Predictions of a model fitted to DFT for possibly hypothetical materials (not simulated directly).

Calculations on a neutral vacancy on the strontium sublattice in SnAl₂Sr₃Ge in Imm2 (Sr-rich growth conditions) with ML-DFT (r2SCAN) yield a formation enthalpy of 2.41 eV.

With ML-r2SCAN+rVV10, we obtain for Bi₂Te₃O₉ in P2₁/c an estimated E_g of 3.51 eV.

Calculations on In₂MgCu₂S₅ in I4̄2d with ML-DFT (r2SCAN) yield a low-frequency dielectric constant of 9.9.

With ML-r2SCAN+rVV10, we obtain for Mg(0001) on Li-ended LiAlO2(101) (γ-LiAlO2 structure) (remark: this method failed a lab check) an interfacial cleavage energy of 0.56 J/m².

Calculations on Ga₂Au₁₀Ca in Amm2 with ML-DFT (r2SCAN) yield an estimated E_g of 0.00 eV.

Calculations on a (0001)-oriented Cu₃MnTe₂S surface in P3m1 with ML-DFT (r2SCAN) yield a vacuum work function of 5.19 eV.

Calculations on SnIr₄Sr in F4̄3m with ML-PBEsol + SOC yield an electrical resistivity at 300 K of 135 μΩ-cm.

With ML-r2SCAN+rVV10, we obtain for LaF₂Cl in P2₁/m an elastic shear modulus of 32.6 GPa.

With ML-r2SCAN+rVV10 with HSE06 band edges, we obtain for a TaRu(101)/LuN(100) Schottky contact (remark: this method failed a lab check) a Schottky barrier Φ_n of -0.11 eV.

With ML-r2SCAN with HSE06 band edges, we obtain for an oxygen-on-fluorine substitution in MgF₂ in Pbcn (at the chemical potential limit most favorable to the defect) (remark: further charges may be stable) a defect formation energy at mid-gap of 1.65 eV.

Calculations on the (0001) surface of Co5Si9P in R3m with ML-DFT (r2SCAN) yield a γ_surf of 1.43 J/m².

With ML-DFT (r2SCAN), we obtain for NiFr₂Cl₆ in Fm3̄m a ΔH_f of -1.44 eV/atom.

With ML-r2SCAN with hybrid band edges, we obtain for amorphous Mg0.9As0.1O1.15 on InSb (remark: a learned potential made the glass; this method failed a lab check) a conduction-edge offset (insulator relative to the semiconductor) of 2.69 eV.

Calculations on P63/mmc MnSb(10-10) on Pnna GeAsSe(001) with ML-r2SCAN+rVV10 with HSE06 band edges (remark: this method failed a lab check) yield a Schottky barrier Φ_n of 0.88 eV.

Calculations on La5IrSe4 in I4/mmm with ML-r2SCAN+rVV10 yield an estimated E_g of 0.00 eV.

With ML-DFT (r2SCAN), we obtain for ScYB₂N₄ in R3̄m an elastic shear modulus of 84 GPa.

With ML-DFT (r2SCAN), we obtain for Bi₄KCs₃Fr₈F₂₄ in Fm3̄m an estimated E_g of 4.97 eV.

Calculations on KCaGd4LaO5Cl6 in P3 with ML-DFT (r2SCAN) yield a ΔH_f of -3.09 eV/atom.

With ML-r2SCAN+rVV10 with HSE06 band edges, we obtain for P63/mmc Pt2Si3(0001) on I-42d MgGeAs2(110), fit 2 (remark: this method failed a lab check) a Schottky barrier Φ_n of 0.88 eV.

With ML-hybrid DFT (HSE06), we obtain for Fe on Ga's site in RuGa2 in Fddd (remark: further charges may be stable) a donor level (+/0) above E_v of 0.01 eV.

Calculations on a (100)-oriented InLaBaO₄ surface in Pca2₁ with ML-DFT (r2SCAN) yield a γ_surf of 0.85 J/m².

Calculations on a native selenium interstitial in Mg₂HgSe₃ in Fdd2 with ML-hybrid DFT (HSE06) (remark: further charges may be stable) yield a donor level (+/0) above E_v of 0.53 eV.

Calculations on amorphous Nb63Mg21H16 oxynitride with 22% N with ML-r2SCAN+rVV10 (remark: a learned potential made the glass) yield a ρ of 4.58 g cm⁻³.

Calculations on amorphous Hf83La12Si5 oxynitride with 44% N with ML-DFT (r2SCAN) (remark: a learned potential made the glass) yield a static relative permittivity ε_r of 23.6.

With ML-r2SCAN+rVV10, we obtain for WK₂S₄ in Pnma a ΔH_f of -1.14 eV/atom.

With ML-DFT (r2SCAN), we obtain for LiSr3Be3(BO3)3F4 in R3m (remark: without LO-TO splitting) a top zone-centre optical mode of 1354 1/cm.

With ML-DFT (r2SCAN), we obtain for a (102)-oriented HgCdS₂ surface in I4̄2d an E_vac − E_VBM of 6.02 eV.

Calculations on Fe4Zr3O12 in P-1 with ML-r2SCAN+rVV10 yield a ΔH_f of -2.66 eV/atom.

With an ML model of the study of a defect (r2SCAN, against HSE06's band edges), we obtain for a cobalt interstitial defect in Zn₂SiO₄ phase IV (remark: further charges may be stable) a ΔE_f of the defect at midgap under optimal growth conditions for its formation of 1.23 eV.

With ML-r2SCAN+D3, we obtain for glassy Te₀.₆₉Sb₀.₃₁ (remark: a learned potential made the glass) an estimated electronic gap not counting tail states of 0.87 eV.

With ML-DFT (r2SCAN), we obtain for a (100)-oriented Ti₄Y₂O₁₁ surface in C2/c (from the bulk band edges) an E_vac − E_VBM of 7.14 eV.

Calculations on HfAgKF₆ in P3̄1c with ML-DFT (r2SCAN) yield a m_e* of 0.68 mₑ.